Approximate values from a learned model for materials that may not exist (not calculations).

Sc$_4$Cu$_5$Pt in P4/mmm by ML-r2SCAN meta-GGA -> Young's modulus 109 GPa
C$_5$H$_{16}$Cl$_2$MgO$_9$P$_2$ in P$\bar{1}$ by ML-r2SCAN meta-GGA -> r2SCAN gap without the coupling 5.27 eV